Rough figures, taken from calculations and perturbed at random.

For a vacancy–gallium defect pair (VN–GaAl) in w-AlN, the approximate PBE0 binding energy (positive if they attract) (Ga_Al(0) + v_N(+1) → Ga_Al–v_N(+1)) is 0.40 eV.
Based on approximate HSE06, the conduction band offset (In0.25Ga0.75N less GaN) for the In₀.₂₅Ga₀.₇₅N/GaN(0001) interface is estimated at -0.69 eV.
Density functional theory with approximate HSE06 + spin-orbit coupling puts the electron barrier from the first layer into the second for the InₓAl₁₋ₓAs (x = 0.25)/InₓAl₁₋ₓAs (x = 0.4375) interface grown on InP(001) at about -0.36 eV.
Checked the approximate r²SCAN segregation energy (from the interior of GaAs) for interstitial hydrogen at the interface of GaAs grown on (001)-oriented germanium (1.55×10¹⁴ cm⁻²) (remark: another sort of site lies lower) and got about -0.43 eV.
